Surrogate-model predictions

When As on N's site next to Se on N's site in h-BN (P63/mmc) is calculated with surrogate HSE06, the association energy for As_N(0) + Se_N(-1) → As_N–Se_N(-1) is 0.73 eV.

When a single K interstitial as a nearest neighbour of a vacancy left by a missing O atom in α-quartz SiO2 (P3221) is calculated with surrogate HSE06, the binding energy (positive if they attract) (v_O(0) + K_i(0) → v_O–K_i(0)) is 1.57 eV.

We ran surrogate r2SCAN on As-site F with an adjacent As vacancy in the +3 charge state in GaAs (F-43m) (zinc-blende) and found that its rate-limiting migration barrier is 2.38 eV.

When interstitial C next to interstitial Li in monoclinic Ga2O3 is calculated with estimated HSE06, the binding energy when E_F lies at mid-gap is -0.45 eV.

When a nearest-neighbor pair of an Y_Al substitution and a Li atom occupying an Al site in α-Al2O3 (R-3c) is calculated with surrogate HSE06, the binding energy (positive if they attract) (Li_Al(-2) + Y_Al(0) → Li_Al–Y_Al(-2)) is 0.24 eV.

When the Na-on-Zn substitution and Si on the O sublattice side by side in wurtzite ZnO (P63mc) is calculated with surrogate HSE06, the binding energy with the Fermi level at the conduction band's bottom is -0.26 eV.

When the Lu_Si-V_Si pair in the +3 charge state in SiC (F-43m) (3C) is calculated with estimated r2SCAN, the migration barrier is 5.7 eV.

When Be on Ga's site next to interstitial Fe in wurtzite GaN is calculated with ML-estimated HSE06, the E_B (neutral) is 3.51 eV.

When P at a Hf site next to Zr at a Hf site in monoclinic HfO2 is calculated with ML-HSE06 (remark: shallow levels aren't counted), the transition level above valence band (-1/-3) is 5.04 eV.

When substitutional rhenium on the tungsten sublattice paired with sulfur replacing a selenium atom in bulk 2H-WSe2 is calculated with ML-HSE06, the binding energy (positive if they attract) (Re_W(+1) + S_Se(0) → Re_W–S_Se(+1)) is -0.13 eV.

We ran ML-estimated HSE06 on Pd substituting for Si as a nearest neighbour of the N interstitial in Si-I and found that its binding energy (attraction positive) for Pd_Si(0) + N_i(0) → Pd_Si–N_i(0) is 1.4 eV.

When Mn occupying one Zr site and Al occupying one Zr site on neighbouring sites in monoclinic ZrO2 is calculated with ML-estimated HSE06 (remark: shallow levels aren't counted), the transition level above valence band (-2/-3) is 3.1 eV.

We ran ML-HSE06 on N at a site normally held by O immediately neighbouring one K atom in an interstitial position in bixbyite In2O3 (Ia-3) and found that its binding energy (positive if they attract) (N_O(+2) + K_i(+1) → N_O–K_i(+3)) is -0.53 eV.

We ran estimated HSE06 on a nearest-neighbor pair of an extra, interstitial F atom and a V_Hf vacancy in HfZrO4 (Pc) (an ordered alloy) (remark: shallow levels aren't counted) and found that its -1/-3 ionization level above the VBM is 1.97 eV.

We ran estimated HSE06 on one S atom in place of a host Ge atom with the K_i defect as its nearest neighbour in diamond-cubic Ge (Fd-3m) and found that its binding energy when E_F lies at the conduction band's bottom is 0.7 eV.

We ran estimated HSE06 on a complex of Ga at an Al site and substitutional Sr on the Al sublattice in wurtzite AlN (P63mc) (remark: shallow levels aren't counted) and found that its +2/+1 level relative to the VBM is 0.1 eV.

We ran ML-estimated r2SCAN on the 0 state of interstitial Pd atoms in ZnSe (F-43m) (zinc-blende) and found that its energy barrier for diffusion (excluding formation) is 0.47 eV.

We ran estimated HSE06 on Sn at a site normally held by Zn immediately neighbouring a single Ti atom replacing Ga in crystalline InGaZnO4, with Ga and Zn ordered in rows and found that its binding energy (positive if they attract) (Sn_Zn(+2) + Ti_Ga(+1) → Sn_Zn–Ti_Ga(+3)) is -0.55 eV.

When Ti on the Si site next to Zr substituting for Si in β-Si3N4 is calculated with estimated HSE06, the neutral-state association energy is 0.09 eV.

We ran ML-predicted HSE06 on B at a site normally held by C in the first coordination shell of In occupying one C site in diamond (remark: shallow levels aren't counted) and found that its 0/-1 ionization level above the VBM is 2.51 eV.

We ran ML-DFT-HSE06 on a complex of a vanadium interstitial and a vacant tellurium site in zinc-blende cadmium telluride (F-43m) and found that its Eb for neutral defects (positive if bound) is 0.85 eV.

When a single B atom replacing In adjacent to the Zn_In substitutional defect in zinc-blende InP (F-43m) is calculated with surrogate HSE06, the binding energy, neutral complex from neutral partners is -0.05 eV.

When the Cu_i defect in the first coordination shell of C at a site normally held by Ce in cubic CeO2 is calculated with ML-HSE06 (remark: shallow levels aren't counted), the transition level above valence band (-1/-2) is 3.13 eV.

We ran surrogate HSE06 on the 1NN complex of the Y-on-Si substitution with one C atom in place of a host Hf atom in zircon-type HfSiO4 (remark: shallow levels aren't counted) and found that its +1/0 level relative to the VBM is 0.81 eV.

We ran ML-estimated HSE06 on migration of interstitial Cr in SnO (P4/nmm) (tetragonal, charge +3) and found that its long-range migration barrier is 0.98 eV.